# Approximate values from a learned model for possibly hypothetical materials (not simulated directly)

We ran an ML model of a learned potential on a-Te₄₆As₃₃Ge₂₁ and found that its density is 5.12 g/cm³.
We ran ML-r²SCAN on Ba4Nd2Cu2O9 (space group P-4n2) (remark: without LO-TO splitting) and found that its highest zone-center phonon is 592 cm⁻¹.
We ran ML-r²SCAN on SrIrRh₂ (space group R3m, No. 160) and found that its plasma frequency is 4.09 eV.
When HfZrC4 (space group P6/mmm) is calculated with ML-r²SCAN, the plasma frequency is 6.00 eV.